Compound; Symmetry; Theory; Remark; Top optical phonon [cm⁻¹]
Y-Pt-Sn compound Y6Pt2Sn; Immm, no. 71; ML-DFT-r2SCAN; without LO-TO splitting; 184